Estimates for ideal, clean interfaces

surrogate r2SCAN+rVV10 run on Co₂FeSi(111) (Fm3̄m)/ZrSe₂(0001) (P3̄m1) (remark: this method failed a lab check: work of separation) finished: work of separation = 2 J/m^2
surrogate r2SCAN+rVV10 run on C2/c Cu6Sn5(100) on F-43m VFeSb(110) (remark: this method failed a lab check: work of separation) finished: work of separation = 2.3 J/m^2
surrogate r2SCAN+rVV10 run on SrAgP(101̄2) (P6₃/mmc)/LaCuOSe(102) (P4/nmm) finished: work of separation = 1.1 J/m^2
surrogate r2SCAN+rVV10 run on Pt₂Si(100) (I4/mmm)/VIr₃(100) (Pm3̄m) finished: work of separation = 4.8 J/m^2
surrogate r2SCAN+rVV10 run on CuZn(110) on Ta-ended Ta2N(0001) (ε-Fe2N structure) (remark: this method has passed no lab check, and failed one on pairs that react) finished: work of separation = 4.2 J/m^2
surrogate r2SCAN+rVV10 run on MgSiAs₂(001) (I4̄2d)/K₂Te(110) (Fm3̄m) finished: work of separation = 0.6 J/m^2
surrogate r2SCAN+rVV10 run on Fdd2 Y3Ge5(011) on Cmcm YGe3(010) finished: work of separation = 2.1 J/m^2
surrogate r2SCAN+rVV10 run on Ti₃AlN(111) (Pm3̄m)/RuSb₂(010) (Pnnm) (remark: this method failed a lab check: work of separation) finished: work of separation = 2.6 J/m^2
surrogate r2SCAN+rVV10 run on Im-3m Fe(100) on Fm-3m Al(110) finished: work of separation = 4.6 J/m^2
surrogate r2SCAN+rVV10 run on YB₂(112̄0) (P6/mmm)/BaSrTi₂O₆(110) (I4mm) [perovskite (100)] (remark: this method failed a lab check: work of separation) finished: work of separation = 1.8 J/m^2
surrogate r2SCAN+rVV10 run on PrHg(111) (Pm3̄m)/Ru₅Si₃(100) (Pbam) finished: work of separation = 3.5 J/m^2
surrogate r2SCAN+rVV10 run on KSmS₂(101̄4) (R3̄m)/AlAs(110) (F4̄3m) finished: work of separation = 0.7 J/m^2
surrogate r2SCAN+rVV10 run on P63/mmc Zn(0001) on F-43m CuBr(110) (remark: this method failed a lab check: work of separation) finished: work of separation = 0.6 J/m^2
surrogate r2SCAN+rVV10 run on SrSe(100) (Fm3̄m)/WSe₂(0001) (P6₃/mmc) finished: work of separation = 0.3 J/m^2
surrogate r2SCAN+rVV10 run on Y(0001)/ZrO₂(100) (polar orthorhombic hafnia type) (remark: this method failed a lab check: a work of adhesion's change between two substrates) finished: work of separation = 2.5 J/m^2
surrogate r2SCAN+rVV10 run on TaAs₂(201̄) (C2/m)/NdHg(100) (Pm3̄m) finished: work of separation = 2.7 J/m^2